Surrogate-model predictions

Li(110)/OsB2(110) (ruthenium diboride type) interface / ML-estimated r2SCAN+rVV10 (remark: this method has passed no lab check, and failed one on pairs that react) / work of separation 2.7 J/m2
P63/mmc Zr(10-10) on P6/mmm ScB2(0001) / ML-estimated r2SCAN+rVV10 / work of separation 7.76 J/m2